All values below are estimates from a machine-learned model of what the named method would give, not calculations or measurements. Some random noise has been added.

The ML-estimated r²SCAN best-site segregation energy for the TiIr/Si(110) interface with substitutional Al (remark: an idealized interface) is -1.64 eV.
System: the Cd_Si-Na_Si associate in silicon (Si); functional: ML-estimated HSE; pairing energy (isolated defects minus complex) for neutral defects: 1.70 eV.
[ML-estimated r2SCAN+rVV10] The separation energy per unit area (after relaxation, impurity kept on the side that minimizes the energy) for the Cu(111)/N-ended tungsten carbide-structured TaN(0001) boundary decorated with Cl at 5.8 atoms per nm² (remark: this method has passed no lab check, and failed one on pairs that react) is about 0.4 J/m².
ML-estimated r²SCAN | KTaO₃(110) coated with Rh(111), with 1.0e15 F atoms per square centimetre at the boundary (remark: not checked against measurements) | interfacial work of separation | 1.2 J/m²
For an interstitial vanadium atom paired with a Hf dopant on an In site in bixbyite In₂O₃ (Ia3̄), the ML-estimated HSE Eb for neutral defects (positive if bound) is about -0.8 eV.
Next is the Au(Sn)–P(Sn) center in α-SnO, where ML-estimated HSE puts the association energy (> 0 is attractive) for neutral pair from neutral constituents at 1.0 eV.
ML-estimated HSE puts the binding energy (positive if they attract) (between neutral defects) for the cadmium-manganese pair (CdZn–MnZn) in zinc-blende ZnS at 1.2 eV.
Evaluating the association energy (neutral pair from neutral constituents, positive means attraction) for an aluminum–fluorine defect pair (Al_Si–F_i) in zinc blende SiGe (an ordered alloy) with ML-estimated HSE gives 1.2 eV.
The short answer is that the ML-estimated r2SCAN+rVV10 relaxed film-substrate work of separation for Sn(100) bonded to CoSi(110) with 8.6 atoms/nm² of N in between (remark: this method has passed no lab check, and failed one on pairs that react) is 1.71 J/m².
The ML-estimated r²SCAN value of the segregation energy (final minus initial energy as the dopant leaves the semiconductor interior for the best interface site) for the Te_Si substitutional defect at the interface between Bi (arsenic type) and Si(001) (remark: an idealized interface) is -1.5 eV.
Note on substitutional vanadium on the Te site and Au substituting for Te side by side in ML MoTe₂: neutral-pair binding energy with ML-estimated HSE is about 0.9 eV.
The ML-estimated r²SCAN data give the segregation energy (energy change on moving the dopant from inside the semiconductor to its most stable interface site) for substitutional As placed at the Ni₂Ge-on-Ge(001) interface (remark: an idealized interface) as about -0.7 eV.
The ML-estimated HSE functional places the binding energy (cost of moving the two defects far apart, all species neutral) for a pair of adjacent defects in ML WSe₂ comprising the As_Se substitutional defect and one Cl atom adsorbed on the sheet at 1.8 eV.
For Se on the O site neighboring Co on the Hf site in o-hafnia (Pca21, orthorhombic), the binding energy (positive if they attract) (between neutral defects) at the ML-estimated HSE level of theory is 2.5 eV.
For a system consisting of Nb(110) in contact with tetragonal zirconia-structured HfO₂(101) across an interface containing N at an areal density of 10.4 nm^-2 (remark: this method failed a lab check: a work of adhesion's change between two substrates), the ML-estimated r2SCAN+rVV10 work of separation (relaxed, with the impurity staying on whichever surface gives the lower energy) is 1.54 J/m².
Note that the ML-estimated HSE binding energy for neutral pair from neutral constituents (energy released on pairing) for the copper-arsenic pair (Cuᵢ–As_N) in GaN is 0.89 eV.
What does ML-estimated r²SCAN give for the interface segregation energy (lowest-energy interface site minus semiconductor bulk site) of B on the Si sublattice placed at the Hf₅Ge₃ (Mn5Si3 type)-on-SiGe(110) interface (remark: an idealized interface)? -0.9 eV.
Modelling In occupying one Si site at the interface between BeCu (relaxed from COD 9008807) and SiGe(001) (remark: an idealized interface) with ML-estimated r²SCAN, one finds that the bulk-to-interface transfer energy (dopant energy at the best interface site minus that in the semiconductor) is -0.50 eV.
